Output of a DFT surrogate for materials that may not exist.

When Ca2Si5N8 (Cc) is calculated with ML-DD-r2SCANH, the estimated bandgap is 5.61 eV.

We ran ML-HSE on Y2Sn2O5Se2 (I4/mmm) and found that its estimated bandgap is 1.46 eV.

We ran ML-HSE on Gd6ZrV2Hg3O17 (C2/m) and found that its estimated bandgap is 2.48 eV.

When LiCaMgAl2SbTe4 (P1) is calculated with ML-HSE, the estimated bandgap is 2.43 eV.

When K3Mg2SbO6 (R3) is calculated with ML-HSE, the estimated bandgap is 4.63 eV.

We ran ML-HSE on LiAl7O2N6 (C2/m) and found that its estimated bandgap is 5.22 eV.

When Al2(CN2)3 (R-3c) is calculated with ML-DD-r2SCANH, the estimated bandgap is 5.42 eV.

When Ti6Ga3FeCu2O18 (P1) is calculated with ML-HSE, the estimated bandgap is 1.81 eV.